{"formula": "K3NdMo3O12", "sg": "P2/c, no. 13", "xc": "ML-r²SCAN shifted to the HSE06 gap", "onset of direct absorption at 1 per μm [eV]": 5.31}